Output of a DFT surrogate for materials that may not exist:

ML-r2SCAN+rVV10 predicts that a two-layer Ta2AgTe4 slab (remark: this method failed a lab check) has a work of separation of 0.422 J/m².
ML-r2SCAN+rVV10 gives a two-layer NiTeO3 slab (remark: this method failed a lab check) a work of separation of 0.451 J/m².
ML-r2SCAN+rVV10 predicts that bilayer NbOsTe4 (remark: this method failed a lab check) has a work of separation of 0.374 J/m².
ML-r2SCAN+rVV10 predicts that a two-layer BiAsS4 slab (remark: this method failed a lab check) has a work of separation of 0.248 J/m².
ML-r2SCAN+rVV10 predicts that a two-layer V2S3 slab (remark: this method failed a lab check) has a work of separation of 0.356 J/m².
ML-r2SCAN+rVV10 predicts that a two-layer SnBi2Se4 slab (remark: this method failed a lab check) has a work of separation of 0.297 J/m².
ML-r2SCAN+rVV10 gives bilayer HfSe3 (remark: this method failed a lab check) a work of separation of 0.339 J/m².
ML-r2SCAN+rVV10 predicts that a two-layer CoSe2 slab (remark: this method failed a lab check) has a work of separation of 0.692 J/m².